| Formula | Symmetry | Functional | Mean sound speed [km/s] |
|---|---|---|---|
| hexagonal copper(I) phosphide | - | ML-r²SCAN | 2.72 |
| K4MgS8Ti3 | R-3m, rhombohedral | ML-r²SCAN | 3.94 |
| Mg2SrZn2 | I4/mmm, tetragonal | ML-r²SCAN | 2.47 |
| As3BaRh4 | P4/mmm, tetragonal | ML-r²SCAN | 2.66 |
| Mg2ZnAg27Au6 | P-43m | ML-r²SCAN | 1.79 |
| BCuPd | Fdd2, orthorhombic | ML-r²SCAN | 2.93 |
| Co6GaIn2Ru2Zn | R3m, rhombohedral | ML-r²SCAN | 2.91 |
| CuRhS4Zr | Cm, monoclinic | ML-r²SCAN | 2.93 |